| Compound | Symmetry | Functional | Ionization potential [eV] |
|---|---|---|---|
| Na$_{4}$Cu$_{6}$Ru$_{2}$As$_{4}$Se$_{13}$(100) slab | No. 121 | ML-DFT-r2SCAN | 4.61 |